{"compound": "CoBiS", "space_group": "P213", "system": "(210) surface, from the bulk band edges", "method": "ML-DFT (r2SCAN)", "ionisation energy [eV]": 4.75}
{"compound": "ZnIn2SnF6", "space_group": "R-3", "system": "(10-17) surface, from the bulk band edges", "method": "ML-r2SCAN+rVV10", "ionisation energy [eV]": 5.23}
{"compound": "OPb", "space_group": "Fm-3m", "system": "(110) surface plane, from the bulk band edges", "method": "ML-hybrid DFT (HSE06)", "ionisation energy [eV]": 4.60}
{"compound": "AlCd2NaO4", "space_group": "I-42m", "system": "(101) surface plane, from the bulk band edges", "method": "ML-DFT (r2SCAN)", "ionisation energy [eV]": 5.47}
{"compound": "KNa2FeO2", "space_group": "Pna21", "system": "(120) surface, from the bulk band edges", "method": "ML-hybrid DFT (HSE06)", "ionisation energy [eV]": 2.63}
{"compound": "Al2GaO14SbSi2Sr3", "space_group": "P-1", "system": "(101) surface plane, from the bulk band edges", "method": "ML-hybrid DFT (HSE06)", "ionisation energy [eV]": 7.63}
{"compound": "O6Si2Zr", "space_group": "C2/c", "system": "(041) surface plane, from the bulk band edges", "method": "ML-hybrid DFT (HSE06)", "ionisation energy [eV]": 9.51}
{"compound": "CoS3Sb", "space_group": "R-3", "system": "(10-11) surface plane, from the bulk band edges", "method": "ML-DFT (r2SCAN)", "ionisation energy [eV]": 5.26}
{"compound": "CuMg3O8Zn4", "space_group": "I41/amd", "system": "(100) surface plane, from the bulk band edges", "method": "ML-hybrid DFT (HSE06)", "ionisation energy [eV]": 5.48}
{"compound": "RuSe32Te7", "space_group": "P1", "system": "(1-10) surface plane, from the bulk band edges", "method": "ML-hybrid DFT (HSE06)", "ionisation energy [eV]": 5.44}
{"compound": "MgMn4O5", "space_group": "C2/m", "system": "(512) surface plane, from the bulk band edges", "method": "ML-hybrid DFT (HSE06)", "ionisation energy [eV]": 4.59}
{"compound": "B2BaO6Zr", "space_group": "R-3c", "system": "(11-20) surface plane, from the bulk band edges", "method": "ML-r2SCAN+rVV10", "ionisation energy [eV]": 6.84}
{"compound": "Be2Li2O4Zn", "space_group": "Cm", "system": "(001) surface plane, from the bulk band edges", "method": "ML-DFT (r2SCAN)", "ionisation energy [eV]": 5.21}
{"compound": "O3SrTi", "space_group": "P21/m", "system": "(001) surface plane, from the bulk band edges", "method": "ML-hybrid DFT (HSE06)", "ionisation energy [eV]": 6.80}
{"compound": "FeGaS4Sn", "space_group": "I-4", "system": "(100) surface plane, from the bulk band edges", "method": "ML-hybrid DFT (HSE06)", "ionisation energy [eV]": 6.39}
{"compound": "CsDyO2", "space_group": "P63/mmc", "system": "(10-12) surface plane, from the bulk band edges", "method": "ML-r2SCAN+U", "remark": "4f levels left out", "ionisation energy [eV]": 3.54}
{"compound": "Al2Ba3P4", "space_group": "C2/c", "system": "(101) surface plane, from the bulk band edges", "method": "ML-r2SCAN+rVV10", "ionisation energy [eV]": 3.54}
{"compound": "ReS6VW", "space_group": "P63/m", "system": "(11-20) surface plane, from the bulk band edges", "method": "ML-hybrid DFT (HSE06)", "ionisation energy [eV]": 5.64}
{"compound": "BaO6Ti2Zn", "space_group": "R-3", "system": "(01-12) surface plane, from the bulk band edges", "method": "ML-DFT (r2SCAN)", "ionisation energy [eV]": 6.31}
{"compound": "GdTmNbSbO8", "space_group": "C2/c", "system": "(110) surface, from the bulk band edges", "method": "ML-hybrid DFT (HSE06)", "remark": "4f levels left out", "ionisation energy [eV]": 7.18}
{"compound": "Cr7Nd8O24Ru", "space_group": "P-1", "system": "(10-1) surface plane, from the bulk band edges", "method": "ML-r2SCAN+U", "remark": "4f levels left out", "ionisation energy [eV]": 4.17}
{"compound": "As4GeS7", "space_group": "P-3m1", "system": "(10-14) surface plane, from the bulk band edges", "method": "ML-r2SCAN+rVV10", "ionisation energy [eV]": 5.13}
{"compound": "As2CdSi", "space_group": "I-42d", "system": "(101) surface plane, from the bulk band edges", "method": "ML-hybrid DFT (HSE06)", "ionisation energy [eV]": 4.84}
{"compound": "KLuP2S6", "space_group": "P-1", "system": "(101) surface plane, from the bulk band edges", "method": "ML-hybrid DFT (HSE06)", "ionisation energy [eV]": 6.21}
{"compound": "CuFeO3SSr2", "space_group": "P4/nmm", "system": "(001) surface plane, from the bulk band edges", "method": "ML-DFT (r2SCAN)", "ionisation energy [eV]": 3.67}
{"compound": "Ag2MnSe4Si", "space_group": "Pmn21", "system": "(010) surface plane, from the bulk band edges", "method": "ML-hybrid DFT (HSE06)", "ionisation energy [eV]": 5.88}
{"compound": "RbHgCl2F", "space_group": "P21/m", "system": "(101) surface, from the bulk band edges", "method": "ML-hybrid DFT (HSE06)", "ionisation energy [eV]": 7.54}
{"compound": "CuAlO(VO4)", "space_group": "P21", "system": "(10-1) surface, from the bulk band edges", "method": "ML-DFT (r2SCAN)", "ionisation energy [eV]": 7.29}
{"compound": "Ca2Na3Te6U", "space_group": "C2/m", "system": "(20-1) surface plane, from the bulk band edges", "method": "ML-hybrid DFT (HSE06)", "ionisation energy [eV]": 4.86}
{"compound": "Mg3Se4Sr", "space_group": "P-43m", "system": "(100) surface plane, from the bulk band edges", "method": "ML-r2SCAN+rVV10", "ionisation energy [eV]": 5.80}
{"compound": "MgO9Sr3V2", "space_group": "P-3m1", "system": "(10-13) surface plane, from the bulk band edges", "method": "ML-hybrid DFT (HSE06)", "ionisation energy [eV]": 7.00}
{"compound": "BeF4K2", "space_group": "Pnma", "system": "(010) surface plane, from the bulk band edges", "method": "ML-hybrid DFT (HSE06)", "ionisation energy [eV]": 9.58}